According to ML-DFT (PBEsol), the (110) surface of Au3Hg (Pm-3m) has a work function φ of 4.85 eV.
At the ML-r2SCAN with HSE06's shift level, amorphous Zr59Ti41 oxide (remark: a learned potential made the glass; this method failed a lab check) shows a predicted optical gap E_opt from Tauc extrapolation of 4.28 eV.